Estimates, from a fitted model

Columns: ML-estimated forbidden gap [eV]; ML-estimated static dielectric constant
Ir₄Ta₃K₉S₁₈ 1.7 9.7
Sn₂LiAsSe₄ 1.0 33.0
Pb₀.₄Sn₀.₆Se₂ 0.8 26.3
Rb2GeTe3 1.2 8.2
MnLiH₄NF₄ 5.9 7.0
GdTlS₂ 2.2 23.0
P4₂/mnm CoB₂O₆ 2.2 6.1
ErLuSi₂W₂O₁₃ 4.0 12.7
Fe₀.₈Co₀.₂O₂ 0.8 17.8
BaCsAsS₃ 2.8 9.8
Gd₀.₉₁Eu₀.₀₉H₃O₃ 5.6 13.4
La2Fe5Nb3O16 1.4 28.0
NiSr₂P₂ 0.60 15.7
AlAgHg2Se4 1.0 16.4
Cs₂W₂O₇ (cesium ditungstate) 3.7 17.2
Cd₃Ga₁₆O₂₈Rb₂ 3.9 9.7